| Formula | Symmetry | Theory | Result |
|---|---|---|---|
| ordered Rb0.5K0.5B12N15 | P1, No. 1 | ML-r²SCAN | clamped-ion permittivity ε∞ computed with the r2SCAN functional 3.46 |
| KAgHgSe2 | C2/m, No. 12 | ML-r2SCAN and r2SCAN+rVV10 | electronic part of the relative permittivity (εel) 7.50 |
| double perovskite Ba2LuSbO6 | - | ML-HSE06 | electronic part of the relative permittivity (εel) 3.84 |
| Mg2ZrV2Fe3O9 | P-1, No. 2 | ML-HSE06 | electronic part of the relative permittivity (εel) 4.75 |
| InGaSi5Te21As14 | P-3c1, No. 165 | ML-r²SCAN | clamped-ion permittivity ε∞ computed with the r2SCAN functional 13.9 |
| TlGa3(BO3)4 | R-3c, No. 167 | ML-r²SCAN | electronic part of the relative permittivity (εel) 3.75 |
| Ba3RaB2N4F2 | P213 | ML-r²SCAN | electronic part of the relative permittivity (εel) 3.67 |
| KLuW2O8 | C2/c | ML-HSE06 | electronic part of the relative permittivity (εel) 3.88 |